ML estimates for real and hypothetical materials

compound & symmetry & functional & maximum longitudinal phonon frequency at the Gamma point [cm⁻¹] \\
\hline
SrLi2V2FeO8 & P-1 & ML-r2SCAN+U & 933 \\